Rough figures, taken from calculations and perturbed at random

Crystal & Symmetry & System & Functional & Remark & Result \\
\hline
BN & F-43m & Ag on interstitial sites with charge 0, zinc-blende, unpaired electrons: 1 & approximate r2SCAN & - & hopping barrier for long-range diffusion (in all three dimensions) 2.32 eV \\
ferroelectric orthorhombic HfO2 & - & V_O vacancy & approximate HSE06 & - & +1/0 level, VBM-referenced 3.77 eV \\
monoclinic ZrO2 & P21/c & La on Zr's site next to N on O's site & approximate HSE06 & the host may rearrange around La_Zr–N_O(+6); La_Zr–N_O(+6) may not be converged; the host may rearrange around La_Zr(+1) & defect-pair binding energy for La_Zr(+1) + N_O(+5) → La_Zr–N_O(+6) 1.17 eV \\
CaF2 & Fm-3m & vacancy-mediated Zn_Ca (V_Ca partner) with charge -2, fluorite-type & approximate HSE06 & - & migration barrier (in all three dimensions) 1.34 eV \\